Crystal, Space group, Case, Method, Remark, Result
Al2 Cu2 Po1 S3, C2, sulfur monovacancy, ML-r2SCAN with HSE06 band edges, further charges may be stable, transition level above valence band (0/-1) 1.5 eV
Ge3 Hf1 N24 Si14, Pmn21, nitrogen monovacancy, ML-r2SCAN with HSE06 band edges, further charges may be stable, transition level above valence band (0/-1) 3.2 eV
Ba1 Cr1 I1 O6, P312, -, ML-r2SCAN+U and HSE06, -, static permittivity 10
antimony(0001)/zirconia(110) (polar orthorhombic hafnia structure) stack, -, -, ML-r2SCAN+rVV10 with HSE06 band edges, -, electron barrier 2.8 eV
As2 Cs2 Ni6 O21 S1 Si2, P4/m, -, ML-r2SCAN meta-GGA, -, predicted band gap 1.8 eV
Be3W/amorphous zirconia interface, -, -, ML-r2SCAN meta-GGA, a learned potential made the glass, unrelaxed work of separation 3.4 J/m²
Cs2 F6 Yb1, P-62m, -, ML-r2SCAN meta-GGA, -, energy of formation -3.3 eV/atom
Al2 Ga1 Hf2 N3 O4, R-3m, -, ML-r2SCAN meta-GGA, -, hole mass 1.1 m_e
amorphous 41.8Ta2O5·29.8WO3·28.4TiO2, -, -, ML-r2SCAN meta-GGA, a learned potential made the glass, static dielectric constant 18
BiFeBr4, P4/nnc, (201) surface, ML-r2SCAN meta-GGA, -, ionization energy 5.9 eV
amorphous 85.4SiO2·10.4GeO2·4.2B2O3, -, -, ML-r2SCAN meta-GGA, a learned potential made the glass, static dielectric constant 3.9
CsCl-type thallium chloride (110)/orthorhombic lanthanum yttrium oxide (100), -, -, ML-r2SCAN+rVV10 with HSE06 band edges, -, valence offset (film less substrate) 0.5 eV
Al1 Cu1 O2, R-3m, hydrogen in an interstitial position, ML-r2SCAN with HSE06 band edges, further charges may be stable, transition level above valence band (0/-1) 2.5 eV
Cu2 Ta1(001) surface, Cmcm, -, ML-RPBE, -, adsorption energy of CO by RPBE -1.3 eV
Ga3 O18 Pb2 Sr4 Ta3, Imm2, -, ML-r2SCAN meta-GGA, -, predicted band gap 3.8 eV
Cl1 F4 K1, I4/mcm, -, ML-r2SCAN meta-GGA, -, electronic permittivity 2.2